Approximate values: calculated results with some random noise added.

Applied to diffusion of interstitial C in tungsten(IV) selenide (P63/mmc, bulk 2H, neutral charge state), approximate r2SCAN gives the migration barrier in the (0 0 1) plane as about 1.99 eV.
In the case of diffusion of interstitial Au in stannic oxide (P42/mnm, rutile, 1+ charge state), the Em along [0 0 1] from approximate r2SCAN is about 0.38 eV.
We consider diffusion of interstitial H in zinc(II) sulfide (F-43m, zinc-blende, 1- charge state), for which the approximate r2SCAN migration barrier in all three dimensions is 1.08 eV.
Next is diffusion of interstitial S in gallium(III) phosphide (neutral charge state), where approximate HSE06 puts the migration barrier in all three dimensions at 0.80 eV.
The approximate r2SCAN prediction for the Em along [1 0 0] of diffusion of interstitial Zn in ordered Hf0.5Zr0.5O2 (Pc, ordered ferroelectric, 2+ charge state) is about 1.68 eV.
The approximate r2SCAN result for the migration barrier in all three dimensions of diffusion of interstitial Cr in strontium titanium oxide (I4/mcm, tetragonal, 2+ charge state, unpaired electrons: 4) (remark: The search reached its limit of time before it had tried every likely hop, so a lower path is likelier than usual; The lowest form's or the saddle's largest moves, in the smaller cell and then in HSE06, add up to over 0.8 Å, so HSE06's value is less sure) is 1.82 eV.
The migration barrier in the (0 0 1) plane for diffusion of interstitial Pd in aluminium oxide (R-3c, corundum, neutral charge state), according to approximate HSE06, is 1.2 eV.
The value we adopt for the approximate r2SCAN Em along [0 1 1] of Mn migration by the vacancy mechanism in TiSi2 (Fddd, C54, on Ti's site, paired with a vacancy of Ti) is 3.95 eV.
The approximate r2SCAN result for the migration barrier in all three dimensions of diffusion of interstitial Li in indium sesquioxide (Ia-3, bixbyite, 1+ charge state) is 0.3 eV.
For diffusion of interstitial Mg in aluminium oxide (C2/m, θ-phase, 2+ charge state), the approximate r2SCAN Em along [0 1 0] is about 0.3 eV.
The migration barrier in all three dimensions for diffusion of interstitial Ga in zinc(II) sulfide (F-43m, zinc-blende, 3+ charge state), according to approximate r2SCAN, is about 2.5 eV.
Using approximate r2SCAN, we find that the migration barrier in all three dimensions for diffusion of In-site Ga via In vacancies in indium sesquioxide (Ia-3, bixbyite, 3- charge state) is 1.39 eV.
At the approximate r2SCAN level, the migration barrier in the (0 0 1) plane for diffusion of interstitial Ga in beryllia (P63mc, wurtzite, 1+ charge state) is 1.68 eV.
This section concerns Fe migration by the interstitial mechanism in Si2N2O (Cmc21, orthorhombic, charge 0, unpaired electrons: 2), whose Em along [0 0 1] in approximate HSE06 is about 0.42 eV.
